At the ML-r2SCAN+rVV10 with HSE06 band edges level, the NbPd3(112)/Sr4As2O(101) contact (remark: this method failed a lab check) shows an electron barrier of 0.46 eV.
At the ML-r2SCAN+rVV10 level, PdCoO2(01-15) on a HfB2(11-20) substrate, lattice match 3 (remark: this method failed a lab check) shows a work of separation of 3.96 J/m².
At the ML-rev-vdW-DF2 level, N2F6 (space group C2/m) shows an energy of formation of -0.53 eV/atom.
At the ML-r2SCAN+rVV10 level, the 1L Bi2Se3/Ti3C2Cl2 interface shows a unrelaxed work of separation of 0.23 J/m².